Calculated results with some random noise added

compound, system, method, remark, result
2H-AlN, complex of substitutional Li on the Al sublattice and Li at an Al site, approximate HSE06, Li_Al–Li_Al can rearrange into a lower defect, transition level for -1/-2 relative to the VBM 1.22 eV
monoclinic ZrO2, substitutional F on the O site and one F atom in place of a host O atom side by side, approximate HSE06, -, ε(+1/0) above the valence band maximum 5.2 eV
monoclinic HfO2, Sc_Hf-Ti_Hf pair, approximate HSE06, -, (-1/-2) level measured from the valence band maximum 3.82 eV
4H-SiC, V_C-V_C pair, approximate HSE06, -, transition level for +2/+1 relative to the VBM 1.14 eV